Properties predicted by machine learning for real and hypothetical materials

Task: estimate the ML-r²SCAN+rVV10 with HSE06 band edges result for a CoAl(110)/α-cristobalite-type SiO2(101) stack.
Answer: n-type SBH 3.92 eV